* C24H26CuO4 (space group P-1, No. 2), point defect Na_i: an ML model of the study of a defect (r2SCAN, against HSE06's band edges, with one trapped carrier's self-interaction removed) (remark: further charges may be stable) ΔHf of the defect at EF = E_VBM + Eg/2 in its most favorable growth limit 1.2 eV
* AuPtAsS2 (space group Cmc2_1, No. 36), point defect v_Pt, in the growth that favours it most: ML-r2SCAN with HSE06 band edges (remark: further charges may be stable) formation energy with the Fermi level at midgap 2.0 eV
* ordered Ga0.5Al0.5N (space group Pmc2_1, No. 26), point defect Mg_Ga, in the growth that favours it most: ML-r2SCAN with HSE06 band edges (remark: further charges may be stable) formation energy with the Fermi level at midgap 0.6 eV
* TaLi2KSi4O12 (space group C2, No. 5), point defect Co_Ta, in the growth that favours it most: ML-r2SCAN with HSE06 band edges (remark: further charges may be stable) formation energy with the Fermi level at midgap 1.4 eV
* ordered Mg0.25Cd0.75Se (space group P-43m, No. 215), point defect Al_Mg, in the growth that favours it most: ML-r2SCAN+rVV10 with HSE06 band edges (remark: further charges may be stable) formation energy with the Fermi level at midgap -0.7 eV
* Bi7Ta3O18 (space group P1), interstitial Ca, in the growth that favours it most: ML-r2SCAN with HSE06 band edges (remark: further charges may be stable) formation energy with the Fermi level at midgap 1.9 eV
* SrSeO3 (space group P2_1/m, No. 11), point defect Pr_Sr, in the growth that favours it most: ML-r2SCAN with HSE06 band edges (remark: further charges may be stable) formation energy with the Fermi level at midgap 0.4 eV
* CaCN2 (space group R-3m, No. 166), point defect Tm_Ca, in the growth that favours it most: ML-r2SCAN with HSE06 band edges (remark: further charges may be stable) formation energy with the Fermi level at midgap 0.4 eV
* Cu2Ag6WSe5S (space group P63mc), interstitial B, in the growth that favours it most: ML-r2SCAN+rVV10 with HSE06 band edges (remark: further charges may be stable) formation energy with the Fermi level at midgap 3.2 eV
* SnZnLi2Se4 (space group I-4, No. 82), point defect Li_Zn, in the growth that favours it most: ML-r2SCAN with HSE06 band edges (remark: further charges may be stable) formation energy with the Fermi level at midgap 0.3 eV
* MgCu2SiSeS3 (space group Cm, No. 8), point defect I_S, in the growth that favours it most: ML-r2SCAN with HSE06 band edges (remark: further charges may be stable) formation energy with the Fermi level at midgap 2.1 eV
* Bi2BaO4 (space group C2/m, No. 12), point defect Pb_Bi, in the growth that favours it most: ML-r2SCAN+rVV10 with HSE06 band edges (remark: further charges may be stable) formation energy with the Fermi level at midgap 0.4 eV